Estimates for ideal, clean interfaces

Compound	Method	Work of separation [J/m²]
fcc Rh(111) grown on tetragonal CuAl2(101)	ML-predicted r²SCAN+rVV10	4.46
CsCl-type TbZn(100) grown on tetragonal WSi2(001)	ML-predicted r²SCAN+rVV10	3.45